# Surrogate-model predictions for possibly hypothetical materials

Y2PtP (yttrium platinum phosphide) (space group Pm) was studied in ML-r2SCAN+rVV10, where its reflectance (550 nm) equals 41 %.
Within ML-r²SCAN, BaY2In5 intermetallic (space group I-42m) is found to have a reflectance (550 nm) of 56 %.
Within ML-r²SCAN, MgCu4ZnAl2 intermetallic (space group P4/mmm) is found to have a reflectance (550 nm) of 66 %.
Fe2TaAl intermetallic (space group P3m1) was studied in ML-r²SCAN, where its reflectance (550 nm) equals 51 %.
Y2Pd5Si2 (yttrium palladium silicide) (space group P4/mmm) was studied in ML-r²SCAN, where its reflectance (550 nm) equals 60 %.
Pd5ZnIn2 intermetallic (space group Pbam) was studied in ML-r²SCAN, where its reflectance (550 nm) equals 63 %.
SrZrGe3 (strontium zirconium germanide) (space group Cmcm) was studied in ML-r²SCAN, where its reflectance (550 nm) equals 47 %.
GeRh2Ir (space group Imm2) was studied in ML-r²SCAN, where its reflectance (550 nm) equals 63 %.
Cu5Nd4La2Ge4Sb8 (space group P4/nmm) was studied in ML-r²SCAN, where its reflectance (550 nm) equals 50 %.
Within ML-r²SCAN, Pb8CP2 (space group P-1) is found to have a reflectance (550 nm) of 56 %.
SrY4Ag5 (space group P4/mmm) was studied in ML-r²SCAN, where its reflectance (550 nm) equals 38 %.
Within ML-r2SCAN+rVV10, InAl3Ge6Sb4 (space group Cccm) is found to have a reflectance (550 nm) of 47 %.
MgRhSi3 (magnesium rhodium silicide) (space group I4mm) was studied in ML-r²SCAN, where its reflectance (550 nm) equals 55 %.
Sn3ZrAs2P2 (space group P3m1) was studied in ML-r²SCAN, where its reflectance (550 nm) equals 48 %.
Within ML-r²SCAN, Mg3SeZn (space group C2/m) is found to have a reflectance (550 nm) of 59 %.
Within ML-r2SCAN+rVV10, UHfSb2 (space group R-3m) is found to have a reflectance (550 nm) of 41 %.
WIrPt intermetallic (space group Imm2) was studied in ML-r²SCAN, where its reflectance (550 nm) equals 59 %.
Sr2PdAl3 intermetallic (space group P63/mmc) was studied in ML-r²SCAN, where its reflectance (550 nm) equals 53 %.
PrAu2Ge (praseodymium gold germanide) (space group Fm-3m) was studied in ML-r²SCAN, where its reflectance (550 nm) equals 60 %.
Within ML-r²SCAN, Zr5FeCu4 intermetallic (space group P4/mmm) is found to have a reflectance (550 nm) of 48 %.
Within ML-r²SCAN, ZrRu4Ga2 (space group Cmmm) is found to have a reflectance (550 nm) of 61 %.
Within ML-r²SCAN, Co7Sb (cobalt antimonide) (space group Fm-3m) is found to have a reflectance (550 nm) of 60 %.
Y5In2Si2 (space group Cmce) was studied in ML-r²SCAN, where its reflectance (550 nm) equals 46 %.
Within ML-r²SCAN, AgSe2 (silver selenide) (space group P2/c) is found to have a reflectance (550 nm) of 28 %.
Within ML-r²SCAN, Sc6IrCu5 intermetallic (space group C2/m) is found to have a reflectance (550 nm) of 39 %.
Mn3AlN4 (manganese aluminum nitride) (space group Pm-3m) was studied in ML-r²SCAN, where its reflectance (550 nm) equals 31 %.
Hf2Sc2Sb2P (space group I4/mmm) was studied in ML-r2SCAN+rVV10, where its reflectance (550 nm) equals 41 %.
Within ML-r²SCAN, V3B9Ru2Rh (space group P2/c) is found to have a reflectance (550 nm) of 55 %.
Within ML-r²SCAN, AgSb (space group P63/mmc) is found to have a reflectance (550 nm) of 75 %.
Within ML-r²SCAN, ZrB3RhAu3 (space group Imm2) is found to have a reflectance (550 nm) of 51 %.
Within ML-r²SCAN, CaPd2Sn2 (space group Amm2) is found to have a reflectance (550 nm) of 56 %.
Within ML-r²SCAN, InPdNiLaAs (space group P4/nmm) is found to have a reflectance (550 nm) of 45 %.